| compound | functional | predicted E_g(GaAs0.875Sb0.125) [eV] |
|---|---|---|
| GaP/GaAs0.875Sb0.125 interface grown on In0.75Al0.25As(001) | ML-HSE06 + SOC | 0.396 |